Estimates, from a fitted model

For each compound: ML-estimated average volume per atom [Å³/atom]; ML-estimated bulk modulus K [GPa]; ML-estimated H_V [GPa]; ML-estimated thermal conductivity [W/(cm K)]
Ta<sub>4</sub>InSe<sub>8</sub>, 22, 77, 3.7, 0.013
Cr11Pt4S22, 17.1, 80, 4.4, 0.038
Pnma Pr5Bi3, 32, 55, 2.2, 0.024
monoclinic H<sub>2</sub>SrBrF (P2<sub>1</sub>), 17.0, 29.0, 1.1, 0.011
Al<sub>9</sub>Ga<sub>2</sub>Ge<sub>4</sub>FO<sub>24</sub>, 10.2, 182, 13, 0.062
PH<sub>11</sub>Ag<sub>6</sub>N<sub>2</sub>F<sub>6</sub>, 11.1, 27.9, 1.2, 0.011
Rb<sub>2</sub>CrTi(PO<sub>4</sub>)<sub>3</sub>, 14.2, 58, 6.4, 0.019
Cs2SrS12O12, 21, 14.8, 2.0, 0.012
K<sub>3</sub>MnCuO<sub>6</sub>, 15.6, 40.9, 2.9, 0.015
KCe<sub>5</sub>B<sub>2</sub>Cl<sub>10</sub>, 27, 30.8, 2.4, 0.009
GdRbTe<sub>4</sub>Ti, 35, 20.5, 1.5, 0.0060
LuCo<sub>5</sub>, 13.6, 136, 3.2, 0.26
CaPdH3, 10.2, 73, 2.6, 0.41
C<sub>7</sub>H<sub>8</sub>BrNO<sub>3</sub>, 10.5, 12.6, 1.1, 0.015
Na<sub>5</sub>Te<sub>2</sub>Cl, 29, 22.9, 0.64, 0.015
CsNa<sub>3</sub>WO<sub>5</sub>, 16.1, 46.2, 3.0, 0.012
PCl<sub>3</sub>F<sub>6</sub>, 18.3, 8.4, 1.0, 0.012
hexagonal MoO<sub>9</sub>Sb<sub>2</sub>Sr<sub>3</sub> (P6<sub>3</sub>/mmc), 16.2, 53, 3.6, 0.013
H<sub>3</sub>AuO, 11.0, 19.6, 1.4, 0.020
Li<sub>3</sub>AlSb<sub>2</sub>O<sub>6</sub>, 12.7, 55, 4.5, 0.024
CsEuGeTe4, 38, 16.1, 1.3, 0.0063
CuB2As2H6O12, 9.7, 43.1, 4.0, 0.031
RbErZnTe<sub>3</sub>, 34, 22.6, 1.4, 0.009
Ta<sub>2</sub>Se<sub>2</sub>O<sub>9</sub>, 14.5, 47.7, 4.9, 0.024
Bi<sub>2</sub>AlTe<sub>2</sub>BrF<sub>4</sub>, 22, 36.3, 1.8, 0.009
Rb<sub>3</sub>B<sub>6</sub>IrO<sub>12</sub>, 13.1, 53, 6.1, 0.027
Hg<sub>3</sub>Se<sub>2</sub>F<sub>2</sub>, 21, 40.3, 0.9, 0.0047
BaMnF<sub>6</sub>, 13.7, 47.9, 2.2, 0.019
KCoP7Pb9O28, 14.3, 55, 3.3, 0.012
K<sub>3</sub>MnI<sub>5</sub>, 42, 12.5, 0.43, 0.0074
LaIrNbO<sub>6</sub>, 13.1, 137, 7.8, 0.028
Al<sub>2</sub>Eu<sub>5</sub>Fe<sub>3</sub>, 26, 33.7, 1.7, 0.026